Rough figures, taken from calculations and perturbed at random

With approximate HSE06, we obtain for an Al_Hf substitution next to substitutional Si on the Hf sublattice in ferroelectric orthorhombic HfO2 (remark: the host may rearrange around Al_Hf–Si_Hf(+1)) a binding energy (positive if they attract) (Al_Hf(0) + Si_Hf(+1) → Al_Hf–Si_Hf(+1)) of 0.71 eV.